Formula	Space group	Case	Method	Remark	Result
La2Y2TeSO12	P-31c	(11-20) surface, from the bulk band edges	ML-DFT-HSE06	-	ionization energy 6.86 eV
AuInScY	F-43m	-	ML-DFT-HSE06	-	predicted bandgap energy 0.00 eV
BaZn3Ni9TeO15	Cmmm	La on Zn's site	ML-r2SCAN with HSE06 band edges	further charges may be stable	donor level (+1/0) above E_v 2.09 eV
stack with a mixed oxide of thorium (50%) and scandium (50%) between amorphous SiO2 and amorphous HfO2	-	-	ML-DFT-r2SCAN	a learned potential made the glass; this method failed a lab check; the HfO2 is largely crystalline	ΔVt -0.263 V